{"formula": "CoVGe2O6", "sg": "C2/c", "xc": "ML-r²SCAN+U and HSE06", "highest infrared-active longitudinal optical mode frequency [cm-1]": 880}
{"formula": "Mg₂YLaAs₂O₂", "sg": "P4mm", "xc": "ML-r²SCAN", "highest infrared-active longitudinal optical mode frequency [cm-1]": 552}
{"formula": "Li₂Se₂O₃", "sg": "P2₁/c", "xc": "ML-r²SCAN", "highest infrared-active longitudinal optical mode frequency [cm-1]": 819}
{"formula": "SnCdLi₂S₄", "sg": "Pmn2₁", "xc": "ML-r²SCAN", "highest infrared-active longitudinal optical mode frequency [cm-1]": 429}
{"formula": "BeAg₂SiSe₄", "sg": "I-42m", "xc": "ML-r²SCAN+rVV10 and r²SCAN", "highest infrared-active longitudinal optical mode frequency [cm-1]": 504}
{"formula": "MnNiGa₂O₆", "sg": "R-3", "xc": "ML-r²SCAN+U and HSE06", "highest infrared-active longitudinal optical mode frequency [cm-1]": 731}
{"formula": "PbZnMnF6", "sg": "P312", "xc": "ML-r²SCAN+U and HSE06", "highest infrared-active longitudinal optical mode frequency [cm-1]": 460}
{"formula": "Mn2V2O7", "sg": "C2/m", "xc": "ML-r²SCAN+U and HSE06", "highest infrared-active longitudinal optical mode frequency [cm-1]": 984}
{"formula": "Ga₃Cs₄Si₃Te₁₂Cl", "sg": "P-43n", "xc": "ML-r²SCAN", "highest infrared-active longitudinal optical mode frequency [cm-1]": 381}
{"formula": "ZnBiAlTe2Se2", "sg": "P1", "xc": "ML-r²SCAN+rVV10 and r²SCAN", "highest infrared-active longitudinal optical mode frequency [cm-1]": 377}
{"formula": "W₃La₂O₁₂", "sg": "P2/m", "xc": "ML-r²SCAN+U and HSE06", "highest infrared-active longitudinal optical mode frequency [cm-1]": 984}
{"formula": "Y3ZrO7", "sg": "C2221", "xc": "ML-r²SCAN and HSE06", "highest infrared-active longitudinal optical mode frequency [cm-1]": 746}
{"formula": "HfAg₂O₃", "sg": "Cmce", "xc": "ML-r²SCAN", "highest infrared-active longitudinal optical mode frequency [cm-1]": 732}
{"formula": "ZrMg₆O₈", "sg": "Fm-3m", "xc": "ML-r²SCAN", "highest infrared-active longitudinal optical mode frequency [cm-1]": 700}
{"formula": "CdAg₂SiO₄", "sg": "I-4", "xc": "ML-r²SCAN", "highest infrared-active longitudinal optical mode frequency [cm-1]": 926}
{"formula": "K3Na2ReO6", "sg": "C2/m", "xc": "ML-PBEsol+U", "highest infrared-active longitudinal optical mode frequency [cm-1]": 700}